| crystal | theory | remark | electron barrier [eV] |
|---|---|---|---|
| amorphous Hf0.9Er0.1O1.67N0.19 on GaN | ML-r²SCAN with hybrid band edges | a learned potential made the glass; this method failed a lab check; 4f levels left out | 1.58 |